In place of calculations or measurements, all entries below give a machine-learned model's estimate of what the named method would yield. Some random noise has been added.

Estimated interface segregation energy (lowest-energy interface site minus semiconductor bulk site) for carbon occupying one Si site located at the Si(110)/In (body-centred tetragonal) boundary (remark: an idealized interface) (surrogate r2SCAN): -0.61 eV.
In the surrogate r2SCAN description of the Sb_Si substitutional defect at the interface of Pd₂B on Si(001) (remark: an idealized interface), the interface segregation energy (lowest-energy interface site minus semiconductor bulk site) is about -0.7 eV.
As for one tungsten atom in an interstitial position at the interface that Si(111) forms with BaGe (remark: an idealized interface), the segregation energy (final minus initial energy as the dopant leaves the semiconductor interior for the best interface site) with surrogate r2SCAN comes out at -0.5 eV.
Property: best-site segregation energy (interface minus semiconductor interior); system: a substitutional zinc atom at the boundary between Si(111) and a film of Pd₂Ge (remark: an idealized interface); surrogate r2SCAN value: -1.4 eV.
The surrogate r2SCAN prediction for the interface segregation energy of substitutional carbon on the Si site at the interface that Si(001) forms with a-B₀.₉Hf₀.₁O₁.₅₅ (remark: an idealized interface; a learned potential made the glass) is -1.07 eV.
